Calculated results with some random noise added

According to approximate DFT (r2SCAN), Siᵢ diffusion in gallium phosphide (GaP) in F-43m (zinc-blende, neutral charge state) has a migration barrier in all three dimensions of 0.85 eV.
At the approximate DFT (r2SCAN) level, Hfᵢ diffusion in beryllium oxide (BeO) in P6₃mc (wurtzite, 4+ charge state) shows a migration barrier within the (0 0 1) plane of 1.83 eV.
According to approximate hybrid DFT (HSE06), Ag migration by the interstitial mechanism in HfSiO4 in I41/amd (zircon-type, charge +1) has a migration energy along [0 0 1] of 0.19 eV.
According to approximate DFT (r2SCAN), Cu migration by the vacancy mechanism in CdTe in F-43m (zinc-blende, on Cd's site, paired with a vacancy of Cd, charge -3) (remark: The guest and the vacancy have formal charges of one sign, so they may repel, and be kept together only by the definition) has a migration barrier in all three dimensions of 0.56 eV.
At the approximate hybrid DFT (HSE06) level, Hᵢ diffusion in tin monoxide (SnO) in P4/nmm (tetragonal, 1+ charge state) shows a migration barrier within the (0 0 1) plane of 0.3 eV.
According to approximate DFT (r2SCAN), Brᵢ diffusion in aluminum arsenide (AlAs) in F-43m (zinc-blende, 1- charge state) has a migration barrier in all three dimensions of 0.68 eV.
At the approximate DFT (r2SCAN) level, diffusion of the F_O-V_O complex in zinc oxide (ZnO) in P6₃mc (wurtzite, 1+ charge state) shows a migration barrier within the (0 0 1) plane of 2.62 eV.
At the approximate DFT (r2SCAN) level, diffusion of the N_C-V_C complex in silicon carbide (SiC) in F-43m (3C, 1+ charge state) shows a migration barrier in all three dimensions of 3.69 eV.